Output of a DFT surrogate for real and hypothetical materials (not calculations):

compound & symmetry & method & ρ_calc [g/cc] \\
\hline
HfZr5Fe4 & P3 & ML-r²SCAN & 7.98 \\
NaCuHfS3 & Pnma & ML-r²SCAN+rVV10 & 5.20 \\
Sc3ZrON3 & Pm-3m & ML-r²SCAN & 5.12 \\
ZrCr6Mn2 & C2/m & ML-r²SCAN & 6.57 \\
B8H22I6N2Pb & P2_1/c & ML-r²SCAN+rVV10 & 3.11 \\
Mg3ZrBe2B26 & C2 & ML-r²SCAN+rVV10 & 2.83 \\
SbSe3 & Cmcm & ML-r²SCAN+rVV10 & 5.63 \\
Ca2NpMgC & P4/mmm & ML-r²SCAN & 4.28 \\
Ag12Hg6Ge5RuS24 & P1 & ML-r²SCAN & 5.66 \\
CaAgGaTe3 & Cmcm & ML-r²SCAN+rVV10 & 5.63 \\
Na2CaGeSb2(PO4)6 & C2/c & ML-r²SCAN & 3.55 \\
Zn2(VO4)(OH) & P-1 & ML-r²SCAN+rVV10 & 4.37 \\